None of the values below was calculated or measured; each is a machine-learned estimate of what the named method would yield. Some random noise has been added.

As for a defect pair in GaN with the N_i defect next to substitutional C on the N site, the pair binding energy (energy of the isolated neutral defects minus that of the neutral pair) with ML-estimated HSE06 comes out at about 2.4 eV.
The predicted binding energy (neutral pair relative to its separate neutral parts, positive if bound) for Br at a site normally held by S directly beside substitutional Br on the S site in monolayer WS2, using ML-estimated HSE06, is about 0.9 eV.
For a system consisting of an extra O atom between lattice sites as a nearest neighbour of the N interstitial in bulk 2H-MoS2 (remark: all defects neutral), the ML-estimated HSE06 pairwise binding energy is about 1.2 eV.
Next is the Nb_i defect and Fe at an interstitial site side by side in bulk 2H-MoS2, where ML-estimated HSE06 puts the neutral binding energy (referenced to the two isolated neutral defects, positive if pairing is favoured) at 1.0 eV.
Checked the ML-estimated HSE06 pairwise binding energy for the nearest-neighbour pair of an interstitial Nb atom and an interstitial Cl atom in ZrO2 (P21/c) (remark: all defects neutral) and got 3.7 eV.
Applied to Zn on the C sublattice paired with an extra Ti atom between lattice sites at nearest-neighbour distance in diamond, ML-estimated HSE06 gives the binding energy (separated minus paired, all defects neutral) as 6.51 eV.
The ML-estimated HSE06 prediction for the pair dissociation energy (energy needed to split the neutral pair into isolated neutral defects) of a single Si atom replacing N immediately neighbouring substitutional Ni on the Al site in AlN is 4.73 eV.
For the N monovacancy next to the Ru-on-B substitution in cubic BN, the ML-estimated HSE06 neutral-pair binding energy is about 4.20 eV.
What does ML-estimated HSE06 give for the neutral-pair binding energy of a single Sc interstitial in the first coordination shell of one Cu atom in an interstitial position in ZnO? 0.51 eV.
For Zr at a site normally held by Mg and a single Zr interstitial on neighbouring sites in MgO (Fm-3m), the pair binding strength (energy by which the neutral pair lies below its separate neutral constituents) at the ML-estimated HSE06 level of theory is 2.5 eV.
Note on a single Ti atom replacing Sc as a nearest neighbour of an interstitial Al atom in bixbyite Sc2O3: defect binding energy (pair and separate parts all uncharged, positive means bound) with ML-estimated HSE06 is -0.2 eV.
The ML-estimated HSE06 result for the neutral-state binding energy of a vacant Se site and substitutional Be on the Mo site side by side in monolayer MoSe2 is about 2.9 eV.
For the neutral-state binding energy for the Ge-on-Ga substitution immediately neighbouring Cl on the P sublattice in GaP, the ML-estimated HSE06 value is 0.1 eV.
Result for zinc-blende GaSb with the V_Sb defect sitting right next to Re occupying one Ga site, ML-estimated HSE06 level, pair dissociation energy (energy needed to split the neutral pair into isolated neutral defects): about 1.61 eV.
The binding energy obtained with ML-estimated HSE06 for Be occupying one Si site and F substituting for O in adjacent positions in the HfSiO4 (I41/amd) lattice (remark: all defects neutral) is 6.8 eV.
With exchange and correlation described by ML-estimated HSE06, the pair stabilization energy (energy saved by combining two neutral defects into a neutral complex) for the P_N substitutional defect directly beside a single P atom replacing N in GaN (P63mc) is 0.4 eV.
This section concerns the Pt_i defect with a single F atom replacing P as its nearest neighbour in zinc-blende InP, whose neutral-pair binding energy in ML-estimated HSE06 is 2.1 eV.
Going by ML-estimated HSE06, the binding energy (cost of moving the two defects far apart, all species neutral) for a pair of adjacent defects in θ-Al2O3 comprising the H_O substitutional defect and Bi at a site normally held by O should be -0.10 eV.
